# Values estimated by a neural network for real and hypothetical materials (not calculations)

Calculations on the Ti6O(10-10)/Bi2Se3(0001) interface with ML-r²SCAN+rVV10 with HSE06 band edges (remark: this method failed a lab check) yield an electron barrier height of -0.50 eV.

Calculations on Nb4N5/InAs(100) with ML-r²SCAN with HSE06 band edges (remark: this method failed a lab check) yield an electron barrier height of -0.34 eV.

With ML-r²SCAN, we obtain for Ni2ZrSr (space group Fm-3m) a bare plasma frequency ωpl of 4.44 eV.

With ML-r²SCAN+rVV10, we obtain for GaPO4(01−12) covered by Sn(100) (remark: this method failed a lab check) a work of separation of 0.50 J m⁻².

With ML-r²SCAN with HSE06's shift, we obtain for amorphous Sb5S85Te10 (remark: a learned potential made the glass; this method failed a lab check) an estimated band gap energy by the Tauc method of 1.64 eV.

Calculations on RbLi2PTe4 (space group I-42m) with ML-r²SCAN+rVV10 yield an effective hole mass of 0.85 m_0.

Calculations on the Si_Mg defect in MgBe7Ge8N16 (space group P1) with ML-r²SCAN with HSE06 band edges (remark: further charges may be stable) yield a donor level (0/+) above Ev of 3.61 eV.

Calculations on Cs2PdBi2 (space group Cmcm) (at 300 K) with ML-r²SCAN+rVV10 yield a phonon thermal conductivity of the isotopically pure crystal of 0.33 W/mK.

Calculations on the V_O⁰ defect in LiFeSiO4 (space group Pna2_1) (O-rich) with ML-r²SCAN yield an energy of formation of 4.55 eV.

With ML-r²SCAN, we obtain for BaAl2SiS6 (space group P1) a bulk modulus K of 36.2 GPa.

Calculations on amorphous GeZrO3 on GaN with ML-r²SCAN with hybrid band edges (remark: a learned potential made the glass; this method failed a lab check) yield a conduction band offset Ec(insulator) − Ec(semiconductor) of 1.40 eV.

Calculations on monolayer phosphorene on Ta2Se with ML-r²SCAN+rVV10 with HSE06 band edges (remark: this method failed a lab check) yield an electron barrier height of 0.31 eV.

Calculations on the Ni(110)/1L MoTe2 contact with ML-r²SCAN+rVV10 with HSE06 band edges (remark: this method failed a lab check) yield an electron barrier height of 0.68 eV.

With ML-r²SCAN+U, we obtain for CdTeO3 (space group Cm) an estimated electronic band gap of 3.24 eV.

With ML-r²SCAN with HSE06's shift, we obtain for amorphous Y15Se70Te15 (remark: a learned potential made the glass; this method failed a lab check) an estimated band gap energy by the Tauc method of 1.21 eV.

With ML-r²SCAN, we obtain for ScZr2Al (space group I4/mmm) an electron-phonon resistivity at 300 K of 60 uOhm cm.

With ML-r²SCAN, we obtain for Al alloyed with Ta (T = 400 K) a GB segregation free energy of -0.33 eV.

Calculations on the (0001) surface of Sc5Ta6Nb4Al5N20 (space group P-3m1) with ML-r²SCAN yield a surface energy of 1.47 J m⁻².

With ML-r²SCAN+rVV10, we obtain for amorphous niobium tellurium titanium oxide (Te/(Nb+Te+Ti) = 0.4, Ti/(Nb+Te+Ti) = 0.17) (remark: a learned potential made the glass) a formation energy of -2.26 eV atom⁻¹.

Calculations on a (0001) slab of Ti4PbC3 (space group R-3m) with ML-r²SCAN yield a surface energy of 1.23 J m⁻².

Calculations on the N_O defect in tristrontium tungstate (space group R-3) (in the growth that favours it most) with ML-r²SCAN with HSE06 band edges (remark: further charges may be stable) yield a formation energy for EF in the middle of the band gap of 2.00 eV.

With ML-r²SCAN, we obtain for Ta alloyed with Zn (T = 450 K) a GB segregation free energy of -0.79 eV.

Calculations on Ca2Pt2Zn7 (space group C2/m) with ML-r²SCAN yield a bulk modulus K of 80 GPa.

Calculations on In2Ga7Te9 (space group C2/m) (at 300 K) with ML-r²SCAN+rVV10 yield a phonon thermal conductivity of the isotopically pure crystal of 2.81 W/mK.